Estimates, from a fitted model

This thesis concerns PaF5, which has an ML-estimated formation enthalpy of -3.92 eV atom⁻¹.